Estimates, from a fitted model

For each compound: ML-estimated energy gap [eV]; ML-estimated heat conductivity [W/(m K)]
Al0.8In0.2P 2.4, 17.5
SnCrBiO4 1.8, 2.01
SiTeCo 0.50, 7.9
Ho2Hf0.9Zr0.1S5 1.5, 1.36
CrO2F0.5Cl1.5 2.3, 1.22
ZnRh1.9Al0.1O4 2.2, 9.1
Ti(WO4)2 3.4, 3.70
NH18Si2C6As0.95Sb0.05Cl2 4.8, 1.79
CsSbCdS3 2.5, 0.59
La4Pb3S6O6 (R-3) 2.0, 1.52
NH4V4Te6Br 0.57, 2.04
Pb0.576Mn0.384V3S6 0.27, 1.71
Sr5Al3IO9 4.9, 1.81
Sb2Se2.5S0.5 1.2, 0.88
Ge2Mg3 0.68, 3.39
Li0.13GaAg0.87Se2 1.9, 0.73
Na2LaSe3 2.5, 1.50
C3.96Se0.04H11O8N9 (P-1) 4.2, 2.19
ZnCd2Te3 1.7, 2.50
Li6MnHg9Ge6Se25 1.6, 0.85
Ca2SbSc0.8Fe0.2O6 2.7, 3.69
CsCa0.98Tm0.02Cl0.55I2.45 5.5, 0.62
GaCl 2.9, 1.26
B2Ba3S6 (C2/c) 3.3, 1.18
Li4O9Rh2Se2 2.6, 2.36
Li8CeO5.88S0.12 4.1, 4.07
ZnHgGeSe4 1.7, 1.04
OTe 2.2, 4.32
Sr3Ti2(SiO4)3 1.5, 2.77
La3AgGeSe7 2.0, 0.74
Rb4Co2O5 (C2/c) 1.3, 1.90
Sn2Ir2O7 1.8, 16.1